Estimated by a model fitted to DFT

hexagonal PtSn (10-11) on tetragonal TiAl (110) by estimated r²SCAN+rVV10 -> work of separation W_sep 3.31 J/m2